Surrogate-model predictions

According to surrogate r2SCAN+rVV10, ScAs(100)/Ce2N2Se(01-11) (remark: this method failed a lab check: work of separation) has a work of separation W_sep of 1.5 J m⁻².